ML estimates for known or invented materials (not calculations):

Calculations on non-crystalline Te0.58Se0.19Ge0.18Ga0.05 with ML-r²SCAN with HSE06's shift (remark: a learned potential made the glass; this method failed a lab check) yield a predicted Tauc gap of 0.8 eV.

With ML-r2SCAN meta-GGA, we obtain for Pb3Zn3IrO6(PO4)2 (P321) a hole mass of 8 m_e.

With ML-r²SCAN+rVV10 with HSE06 band edges, we obtain for fcc Al(111) deposited on trigonal MgBe2N2(10-11) (remark: this method failed a lab check) an electron barrier of 3.3 eV.

With ML-HSE06 + spin-orbit coupling, we obtain for the GaAs/GaSb0.1875As0.8125 heterojunction (substrate: In0.5Al0.25Ga0.25As0.3125P0.6875(001)) (remark: this method failed a lab check) a hole barrier from the first layer into the second of -0.2 eV.

Calculations on an orthorhombic Ba2ZnAs2(110)/cubic CdF2(111) stack with ML-r²SCAN+rVV10 with HSE06 band edges yield a valence offset (film less substrate) of 5.1 eV.

Calculations on Ba6Ge3Te4Se2S6 (P-1) with ML-HSE06 hybrid DFT yield an electronic permittivity of 5.7.

With ML-r²SCAN+rVV10, we obtain for monoclinic In3SbS4 (C2/m) (at 300 K) an isotopically pure lattice thermal conductivity of 1.5 W/(m K).

Calculations on Ni/Os site exchange in tetragonal Pm2Ni3OsAl4 (P-4m2) (charge: 0) with ML-r2SCAN meta-GGA yield an energy to exchange two nearby atoms of -0.2 eV.

With ML-r2SCAN meta-GGA, we obtain for orthorhombic calcium orthoarsenate (Ca3(AsO4)2) (Amm2) a mean electron mass of 0.5 electron masses.

With ML-r2SCAN meta-GGA, we obtain for Ca and Zn on each other's sites in CaZnO2 (P3m1) (charge: 0) an energy to exchange two nearby atoms of 0.4 eV.

Calculations on orthorhombic ordered Zn2Se0.5S2.5 (Iba2) with ML-r²SCAN+rVV10 yield a predicted band gap of 1.3 eV.

With ML-r²SCAN on a learned potential's paths, we obtain for chromium interstitial migration in cubic Cr3Al (Pm-3n) (path: the easiest) a migration barrier of 0.5 eV.

With ML-r²SCAN with HSE06 band edges, we obtain for erbium substituting for platinum (Er_Pt) in rhombohedral KPt2S3 (R-3m) (in the growth that favours it most) (remark: further charges may be stable) a formation energy with Fermi level in mid gap of 2.2 eV.

With ML-r2SCAN meta-GGA, we obtain for Ru4Al3Si (Pmmm) a plasma frequency of 6.7 eV.

With ML-r²SCAN+rVV10, we obtain for non-crystalline Ta0.51Hf0.44Sc0.05Ox (remark: a learned potential made the glass) a Young's modulus of 116 GPa.

Calculations on non-crystalline Hf0.89W0.11Ox with ML-r²SCAN+rVV10 (remark: a learned potential made the glass) yield a formation energy of -3.5 eV/atom.

Calculations on orthorhombic LaAl2BiO6 (Ibam) with ML-r²SCAN+rVV10 yield a shear modulus of 101 GPa.

Calculations on a rhombohedral PtGa5(11-23) slab (R-3c) with ML-r2SCAN meta-GGA yield a surface energy of 0.7 J/m².

With ML-r2SCAN meta-GGA, we obtain for a tetragonal NaMg3In5Sn15Mo4(101) slab (P4/mmm) a surface energy of 0.7 J/m².

With ML-r²SCAN+rVV10, we obtain for non-crystalline BiGaInOx (Bi:Ga:In = 81:14:5) (remark: a learned potential made the glass) a Young's modulus of 45 GPa.

With ML-r²SCAN with hybrid band edges, we obtain for a-Tm0.8Ti0.2O1.6 on a Si substrate (remark: a learned potential made the glass; this method failed a lab check; 4f levels left out) an electron barrier of 1.4 eV.

Calculations on iodine in aluminum at 700 K with ML-r2SCAN meta-GGA yield a free energy of segregation to grain boundaries of -1.8 eV.

With ML-r2SCAN meta-GGA, we obtain for non-crystalline lanthanum silicon oxynitride (La0.8Si0.2O1.328N0.181) (remark: a learned potential made the glass) a formation energy of -3.2 eV/atom.

Calculations on the SrSnO3/CaSnO3 heterojunction (substrate: PbHfO3(001)) with an ML model of a dielectric-dependent hybrid + spin-orbit coupling (remark: this method failed a lab check) yield a hole barrier from the first layer into the second of 0.1 eV.

Calculations on monoclinic Ba3CdB8H10O21 (P2/c) with ML-r2SCAN meta-GGA yield a mean electron mass of 0.6 electron masses.

Calculations on Cr7Mo3O15(ClO4)(OH) (P1) with ML-HSE06 hybrid DFT yield a predicted band gap of 2.4 eV.

With ML-r²SCAN+rVV10 with HSE06 band edges, we obtain for a tetragonal ScVO4(100)/antifluorite Na2Te(110) stack a valence offset (film less substrate) of -3.0 eV.

Calculations on Mg7MnMo16O56 (P1) with ML-HSE06 hybrid DFT yield an energy of formation of -2.1 eV per atom.

Calculations on the Bi(0001)/PbF2(110) (fluorite type) interface with ML-r²SCAN+rVV10 (remark: this method failed a lab check) yield a work of separation of 0.2 J/m².

Calculations on rhombohedral CdInSbSe (R3m) with ML-evGW0 yield a predicted band gap of 0.6 eV.

With ML-r²SCAN with HSE06 band edges, we obtain for a selenium-on-antimony antisite defect (Se_Sb) in tetragonal AgAl3Sb2Se2 (P-4m2) (in the growth that favours it most) (remark: further charges may be stable) a formation energy with Fermi level in mid gap of 0.7 eV.

Calculations on Sb on Sn's site in Cu2ZnSnS4 (Pmn21) with ML-r²SCAN with HSE06 band edges (remark: further charges may be stable) yield a transition level above valence band (0/-1) of 0.9 eV.